Surrogate-model predictions

compound & space group & system & method & migration barrier [eV] \\
\hline
Sc2O3 & Ia-3 & S migration by the interstitial mechanism, bixbyite, charge -2 & ML-predicted DFT-HSE06 & 1.86 \\
4H-carborundum & - & interstitial Ta diffusion, charge state +2 & ML-estimated DFT-HSE06 & 2.18 \\
garnet Y3Al5O12 & - & interstitial W diffusion, charge state +1 & ML-predicted DFT-r2SCAN & 1.2 \\
cuprite dicopper oxide & - & interstitial Br diffusion, charge state +1 & surrogate DFT-r2SCAN & 0.46 \\